Neural-network predictions for possibly hypothetical materials (not first-principles results):

Q: What does ML-r²SCAN give for SrWSiN4 (space group P63)?
A: The largest thin-film piezoelectric coefficient e$_{31}$,f is 0.50 C/m².

Q: What does ML-r²SCAN give for ordered BeSe$_{0.2}$S$_{0.8}$ (space group P3m1)?
A: The largest thin-film piezoelectric coefficient e$_{31}$,f is 0.275 C/m².